Values estimated by a neural network for real and hypothetical materials (not simulated directly).

Calculations on Au2ZrS3 (space group C2/m) with ML-r²SCAN yield an electronic band gap at the r2SCAN level without SOC of 0.93 eV. With ML-r²SCAN, we obtain for Tl-leucite (TlAlSi2O6) an electronic band gap at the r2SCAN level without SOC of 4.91 eV. With ML-r²SCAN, we obtain for Zn3Be11S13 (space group P1) an electronic band gap at the r2SCAN level without SOC of 2.64 eV. With ML-r²SCAN, we obtain for BaRaTi2Se3S3 (space group Cm) an electronic band gap at the r2SCAN level without SOC of 0.40 eV. Calculations on TcSeO3Cl (space group P-1) with ML-r²SCAN yield an electronic band gap at the r2SCAN level without SOC of 1.42 eV. With ML-r²SCAN, we obtain for SrMn2Br6 (space group C2/m) an electronic band gap at the r2SCAN level without SOC of 3.70 eV. Calculations on FrLiAc2B6O13 (space group Cmcm) with ML-r²SCAN yield an electronic band gap at the r2SCAN level without SOC of 5.27 eV. With ML-r²SCAN, we obtain for Ba2TeSe2 (space group I4/mmm) an electronic band gap at the r2SCAN level without SOC of 1.53 eV. With ML-r²SCAN, we obtain for C20H24Cl6Sn2 (space group P-1) an electronic band gap at the r2SCAN level without SOC of 2.93 eV. With ML-r²SCAN, we obtain for KNO3 (space group R-3c) an electronic band gap at the r2SCAN level without SOC of 3.61 eV. With ML-r²SCAN, we obtain for K3NaTi2S6 (space group C2/m) an electronic band gap at the r2SCAN level without SOC of 1.44 eV. With ML-r²SCAN, we obtain for SnV4O12 (space group C2/c) an electronic band gap at the r2SCAN level without SOC of 2.80 eV. Calculations on Ga25H31Se4S4 (space group P-1) with ML-r²SCAN yield an electronic band gap at the r2SCAN level without SOC of 2.43 eV. With ML-r²SCAN, we obtain for KLiTmF5 (space group P21/c) (remark: 4f levels left out) an electronic band gap at the r2SCAN level without SOC of 8.09 eV. With ML-r²SCAN, we obtain for Cu2HgZnBr6 (space group C2) an electronic band gap at the r2SCAN level without SOC of 0.91 eV. Calculations on CaTeO4 (space group I41/a) with ML-r²SCAN yield an electronic band gap at the r2SCAN level without SOC of 2.90 eV. Calculations on CsUNbO6 (space group P21/c) with ML-r²SCAN yield an electronic band gap at the r2SCAN level without SOC of 2.55 eV. Calculations on P3NF12 (space group C2/m) with ML-r²SCAN yield an electronic band gap at the r2SCAN level without SOC of 7.70 eV. Calculations on SrCaPBr (space group R3m) with ML-r²SCAN yield an electronic band gap at the r2SCAN level without SOC of 1.93 eV. Calculations on K3SiTe3 (space group P21/c) with ML-r²SCAN yield an electronic band gap at the r2SCAN level without SOC of 2.40 eV. Calculations on Rb4SrU3O12 (space group C2/c) with ML-r²SCAN yield an electronic band gap at the r2SCAN level without SOC of 2.20 eV. Calculations on LiIn2PaCl8 (space group P2/m) with ML-r²SCAN yield an electronic band gap at the r2SCAN level without SOC of 0.93 eV. Calculations on TaTeS3H (space group P-1) with ML-r²SCAN yield an electronic band gap at the r2SCAN level without SOC of 0.82 eV. Calculations on RbMnCl3 (space group Pnma) with ML-r²SCAN yield an electronic band gap at the r2SCAN level without SOC of 4.25 eV. Calculations on LaYLu3In3Se8O4 (space group P4/nmm) with ML-r²SCAN yield an electronic band gap at the r2SCAN level without SOC of 1.23 eV. Calculations on Tl2TcBr2Cl4 (space group I4/mmm) with ML-r²SCAN yield an electronic band gap at the r2SCAN level without SOC of 1.80 eV. With ML-r²SCAN, we obtain for CsLaSn4S10 (space group P-1) an electronic band gap at the r2SCAN level without SOC of 1.79 eV. With ML-r²SCAN, we obtain for Cs2CuAuBr6 (space group I4/mmm) an electronic band gap at the r2SCAN level without SOC of 0.38 eV. Calculations on Rb2ZrI5Cl (space group C2/m) with ML-r²SCAN yield an electronic band gap at the r2SCAN level without SOC of 1.90 eV. Calculations on C18H20Cd2N10O12 (space group P-1) with ML-r²SCAN yield an electronic band gap at the r2SCAN level without SOC of 3.06 eV. Calculations on CsBaRhH6 (space group F-43m) with ML-r²SCAN yield an electronic band gap at the r2SCAN level without SOC of 3.17 eV. With ML-r²SCAN, we obtain for ScInO3 (space group P63cm) an electronic band gap at the r2SCAN level without SOC of 2.74 eV.